Machine-learning estimates for possibly hypothetical materials (not calculations):

ML-r2SCAN+rVV10 predicts that Ni2P2O7 [P-3] has a density of 4.19 g cm⁻³.